Q: What does ML-r2SCAN+rVV10 with HSE06 band edges give for an aluminum antimonide (111)B [F4̄3m]/AgScSe₂(0001) [P3̄m1] stack, fit 2?
A: The ΔEv (AlSb relative to AgScSe₂) is 0.70 eV.

Task: estimate the ML-r2SCAN result for the a-ZrO₂/crystalline triniobium aluminide interface (remark: a learned potential made the glass).
Answer: unrelaxed work of separation 3.10 J m⁻²

Task: estimate the ML-r2SCAN result for Si₀.₆₇Y₀.₂₃Ti₀.₁O₁.₅₁₅N₀.₂₄₇ glass (remark: a learned potential made the glass).
Answer: predicted gap with tail states 2.70 eV

Task: estimate the ML model of a learned potential result for amorphous Mg51Si32N17 oxide.
Answer: ρ 2.89 g/cm³

Task: estimate the ML-r2SCAN result for Pb3BaTi4O12 in I4mm.
Answer: incompressibility 88 GPa

Q: What does ML-r2SCAN+rVV10 give for palladium ditelluride/ML α-In₂Se₃ (tetrahedral indium down)?
A: The unrelaxed work of separation W_sep is 0.28 J m⁻².

Q: What does ML-r2SCAN+rVV10 give for potassium platinum sulfide (K₂PtS₂) in Immm?
A: The modulus of rigidity is 22.5 GPa.

Q: What does ML-DD-RSH-CAM with spin-orbit coupling give for BiCs₃La₄Se₁₀Sr in C2/m?
A: The predicted energy gap is 3.18 eV.

Task: estimate the ML-HSE06 result for sodium lithium ruthenium oxide (Na₃Li₂RuO₆) in C2/m.
Answer: predicted energy gap 1.04 eV

Task: estimate the ML-r2SCAN+rVV10 result for amorphous S72Mg18Ga10 oxide (remark: a learned potential made the glass).
Answer: ρ 2.92 g/cm³

Task: estimate the ML-r2SCAN with HSE06 band edges result for Co_Fe in CaFFeO₄Si in C2/c (at the allowed chemical potentials that minimize its formation energy) (remark: further charges may be stable).
Answer: midgap formation energy 1.00 eV

Q: What does ML-HSE06 give for copper magnesium aluminum telluride (CuMg₂AlTe₄) in I4̄2m?
A: The electronic contribution to the dielectric constant is 6.19.

Task: estimate the ML-r2SCAN result for Ir2Si on BeTe(110).
Answer: interfacial energy γ 1.15 J m⁻²

Task: estimate the ML-r2SCAN+rVV10 result for zinc vanadium oxide (Zn₂V₂O₇) in P3̄.
Answer: predicted energy gap 2.60 eV

Q: What does an ML model of a dielectric-dependent hybrid+SOC give for Sr₀.₅Ba₀.₅TiO₃/Ag₀.₅Na₀.₅TaO₃, (001) orientation, at the in-plane lattice constant of Ba₀.₅Pb₀.₅TiO₃ (remark: this method failed a lab check)?
A: The ΔEv (Ba₀.₅Sr₀.₅TiO₃ relative to Na₀.₅Ag₀.₅TaO₃) is -0.05 eV.

Q: What does ML-r2SCAN with HSE06 band edges give for the nickel triphosphide–O-terminated diamond(110) interface (remark: this method failed a lab check)?
A: The ΦBn is 2.96 eV.

Q: What does an ML model of a learned potential give for Al₁₄Ge₁₀Te₇₆ glass?
A: The ρ is 5.21 g/cm³.

Q: What does ML-r2SCAN give for the Sc₅Si₃–silicon(001) interface, with Cl segregated at the interface?
A: The interfacial energy γ is 0.32 J m⁻².

Task: estimate the ML-r2SCAN result for Mg2ZnGeSeS3 in P1 (at 300 K).
Answer: isotopically pure κph 5.3 W/m-K

Task: estimate the ML-r2SCAN with HSE06's shift result for 46Ta₂O₅·33.6ZrO₂·20.4HfO₂ glass (remark: a learned potential made the glass; this method failed a lab check).
Answer: predicted Tauc gap energy ET 4.75 eV

Task: estimate the ML-r2SCAN result for a (100)-oriented surface of ruthenium rhodium gold carbide (RuRh₂Au₁₂C₉) in Cmm2.
Answer: electron work function 5.15 eV

Task: estimate the ML-r2SCAN+rVV10 result for rubidium silver sulfide (Rb₃AgS₂) in R3̄c.
Answer: E_form -1.03 eV atom⁻¹

Q: What does ML-r2SCAN and r2SCAN+rVV10 give for Ag₂In₂SeTe₃ in C2?
A: The total (electronic + ionic) dielectric constant is 12.1.

Task: estimate the ML-r2SCAN+rVV10 with HSE06 band edges result for a film of tantalum(110) [Im3̄m] on gadolinium orthogallate (110) [Pnma] (remark: this method failed a lab check; 4f levels left out).
Answer: ΦBn 1.89 eV

Q: What does ML-HSE06+SOC give for indium arsenide/In₀.₄₃₇₅Al₀.₃₇₅Ga₀.₁₈₇₅As, (001) orientation, at the in-plane lattice constant of GaSb (remark: this method failed a lab check)?
A: The ΔEc (In₀.₄₃₇₅Al₀.₃₇₅Ga₀.₁₈₇₅As relative to InAs) is 0.47 eV.

Q: What does ML-r2SCAN+rVV10 give for 66ZnO·34SiO₂ glass (remark: a learned potential made the glass)?
A: The Young's modulus is 80 GPa.

Q: What does ML-r2SCAN+rVV10 give for bilayer NaSnPO3F(OH) (remark: this method failed a lab check)?
A: The separation energy per unit area is 0.565 J m⁻².

Task: estimate the ML-r2SCAN result for an isolated La solute atom in A15 Ta.
Answer: solution enthalpy referenced to the pure solute element 2.81 eV

Q: What does ML-r2SCAN give for the a-HfSiO₄/crystalline MoVN₂ interface (remark: a learned potential made the glass)?
A: The unrelaxed work of separation is 1.11 J m⁻².

Task: estimate the ML-r2SCAN result for AgF₄LiO₄V₂ in P2/c.
Answer: effective mass of holes 13.3 mₑ

Q: What does ML-r2SCAN give for Rb2LiTaO4 in Cmc21 (at 300 K)?
A: The isotopically pure κph is 0.86 W/m-K.

Task: estimate the ML-r2SCAN+rVV10 result for BCu₂HgTe₄ in I4̄2m.
Answer: mean linear CTE at 300 K 9.2 ppm/°C